Surrogate-model predictions

[ML-estimated HSE] zinc-blende SiGe [F-43m], B on Ge's site next to N on Ge's site, an ordered alloy (remark: shallow levels aren't counted): (0/1-) thermodynamic transition level above the valence band edge = 0.59 eV
[ML-r²SCAN] 4H-CSi, interstitial beryllium (Beᵢ) diffusion, q=0: migration barrier = 1.7 eV
[ML-estimated r²SCAN] bixbyite In₂O₃, indium-vacancy-assisted migration of indium-site phosphorus, q=-3: migration barrier = 2.53 eV
[estimated HSE] monoclinic HfO2 [P21/c], Cu on Hf's site next to Si on Hf's site: binding energy of the complex (neutral defects, positive means attraction) = 1.08 eV